Q: What does ML-r2SCAN meta-GGA give for CaNb2O4 (Pbcm)?
A: The bulk modulus is 164 GPa.

Task: estimate the ML-r2SCAN meta-GGA result for Sc₃NiIn (P6₃/mmc).
Answer: shear modulus 39.4 GPa

Task: estimate the ML-r2SCAN+rVV10 with HSE06 band edges result for C2/c Nb2O5(100) on R-3m CdCN2(01-12).
Answer: valence offset (film less substrate) -2.07 eV

Task: estimate the ML-r2SCAN meta-GGA result for a crystalline Ti₃TaC₄/a-HfO₂ stack, with 2 interfacial O atoms per nm² (remark: a learned potential made the glass).
Answer: unrelaxed work of separation 3.18 J/m²

Q: What does ML-r2SCAN meta-GGA give for TiMnAl₅AgPd (P2₁/m)?
A: The formation energy is -0.38 eV per atom.

Task: estimate the ML-r2SCAN meta-GGA result for Tl2AgAl3Si3O12 (P3).
Answer: static dielectric constant 10.3

Task: estimate the ML-r2SCAN+rVV10 result for the single-layer phosphorene/Rh(100) interface.
Answer: unrelaxed work of separation 4.76 J/m²

Q: What does ML-r2SCAN meta-GGA give for amorphous Si74Al17Ti9 oxynitride with 22% N (remark: a learned potential made the glass)?
A: The formation energy is -2.48 eV/atom.

Q: What does ML-r2SCAN+U give for a (111) slab of Rb₂Cu₃O₄ (C2/m)?
A: The ionization energy is 3.38 eV.

Task: estimate the ML-r2SCAN meta-GGA result for Co₃MnPd₂ (P4mm).
Answer: predicted band gap 0.00 eV

Task: estimate the ML-r2SCAN+rVV10 result for BiLa₂O₂(AsO₄) (Cmc2₁).
Answer: electron effective mass 1.32 electron masses

Q: What does ML-r2SCAN with HSE06 band edges give for Ni₃Ge on top of CdTe(001) (remark: this method failed a lab check)?
A: The electron barrier is 0.43 eV.

Task: estimate the ML-HSE06 + SOC result for the interface of In₀.₅Ga₀.₅As₀.₅Sb₀.₅ with In₀.₁₈₇₅Ga₀.₈₁₂₅As₀.₇₅P₀.₂₅, strained to InP (001) (remark: this method failed a lab check).
Answer: electron barrier from the first layer into the second -0.08 eV

Q: What does ML-DFT (PBEsol) give for the (01-1) surface of Mg3Be8Hg7Se14S4 (P-1)?
A: The surface energy is 0.35 J/m².

Task: estimate the ML-r2SCAN meta-GGA result for DyAuIn₂ (I4/mmm).
Answer: plasma frequency 5.12 eV

Q: What does ML-r2SCAN+rVV10 give for GeTePb2I3Br (P21/m)?
A: The hole mass is 0.86 m_e.